Machine-learning estimates for real and hypothetical materials (not calculations):

With ML-r2SCAN, we obtain for B2Ti5N3 (space group R-3m, No. 166) an absorption of a small sphere in water (700 to 1350 nm) of 5.75 μm²/μm³.

With ML-r2SCAN, we obtain for Zr6Mg23C (space group Fm-3m, No. 225) an absorption of a small sphere in water (700 to 1350 nm) of 3.63 μm²/μm³.

With ML-r2SCAN, we obtain for Co4Ni4Pt5 (space group I4/m, No. 87) an absorption of a small sphere in water (700 to 1350 nm) of 3.04 μm²/μm³.

Calculations on CuAgGa2 (space group R3m, No. 160) with ML-r2SCAN yield an absorption of a small sphere in water (700 to 1350 nm) of 2.07 μm²/μm³.

Calculations on La3Zr2Pt3In (space group Pmn21, No. 31) with ML-r2SCAN yield an absorption of a small sphere in water (700 to 1350 nm) of 5.29 μm²/μm³.

Calculations on VMn2Al3 (space group C2/m, No. 12) with ML-r2SCAN yield an absorption of a small sphere in water (700 to 1350 nm) of 4.57 μm²/μm³.

Calculations on ScMgInSb (space group P4/mmm, No. 123) with ML-r2SCAN yield an absorption of a small sphere in water (700 to 1350 nm) of 5.77 μm²/μm³.

With ML-r2SCAN, we obtain for BaYSi4 (space group Pbam) an absorption of a small sphere in water (700 to 1350 nm) of 5.31 μm²/μm³.

With ML-r2SCAN, we obtain for MgPd4Ag4 (space group I4/mmm, No. 139) an absorption of a small sphere in water (700 to 1350 nm) of 5.98 μm²/μm³.

With ML-r2SCAN, we obtain for TiAlB4 (space group P6/mmm, No. 191) an absorption of a small sphere in water (700 to 1350 nm) of 6.68 μm²/μm³.

Calculations on SrAg3Mg (space group Cm, No. 8) with ML-r2SCAN yield an absorption of a small sphere in water (700 to 1350 nm) of 3.41 μm²/μm³.

With ML-r2SCAN, we obtain for LaMg2 (space group Imma, No. 74) an absorption of a small sphere in water (700 to 1350 nm) of 4.71 μm²/μm³.